{"compound": "Mn2Pd8Al", "space_group": "C2/m, monoclinic", "method": "ML-r2SCAN meta-GGA", "visible light transmission (VLT) through a 10 nm film [%]": 20.5}
{"compound": "CsNa3ZrO4", "space_group": "P-1", "method": "ML-r2SCAN meta-GGA", "cohesive energy Ec [eV atom⁻¹]": 4.59}